Properties predicted by machine learning

[ML-r2SCAN+rVV10] film of sodium(110) on magnesium carbonate (10−14) (calcite type) (remark: this method failed a lab check): interfacial cleavage energy = 0.32 J/m2
[ML-r2SCAN+rVV10] P63mc KSnAs(10-10) on R-3m B6P(10-11) (remark: this method failed a lab check): work of separation (WoS) = 1.47 J/m2
[ML-r2SCAN meta-GGA] Cs3TlAg4Sn4S12 [P4cc, No. 103], temperature: 300: average lattice thermal conductivity κ_L at room temperature without isotope scattering (Boltzmann transport equation, r2SCAN) = 0.263 W/m-K
[ML-r2SCAN+rVV10] Ba8AuSb5 [I-4, No. 82]: valence-band hole effective mass = 1.38 m0
[ML-r2SCAN+U+rVV10] Cr2MoSn6 [P-31m, No. 162]: formation enthalpy = 0.09 eV/atom
[ML-r2SCAN+rVV10] amorphous 38.9Al2O3-34.7SiO2-26.4ZrO2 (mol%) (remark: a learned potential made the glass): elastic modulus (E) = 120 GPa
[ML-r2SCAN+rVV10 with HSE06 band edges] P21/c SrBiO3(010) on Fd-3m Ca2Ta2O7(110): valence band offset E_v(SrBiO3) − E_v(Ca2Ta2O7) = 0.41 eV
[ML-r2SCAN+rVV10] CsMgNpTe3 [Cmcm, No. 63]: K_0 = 21.8 GPa
[ML-r2SCAN meta-GGA] Zr5Si3B(10-10) [P63/mcm, No. 193]: vacuum work function = 4.41 eV
[ML-r2SCAN with HSE06 band edges] vanadium dihydride/SiGe(100) Schottky junction (remark: this method failed a lab check): n-type SBH = 0.62 eV
[ML-r2SCAN meta-GGA] K5Co3Nb4Mo4O24 [C2, No. 5]: K_0 = 101 GPa
[ML-r2SCAN meta-GGA] MnGaAs [I4/mmm]: formation enthalpy = -0.22 eV/atom